Machine-learning estimates, not calculations

alpha-aluminium oxide in R-3c, (P_O + Mo_Al) complex by estimated HSE06 (remark: shallow levels aren't counted) → (+/0) defect level above the top of the valence band 3.56 eV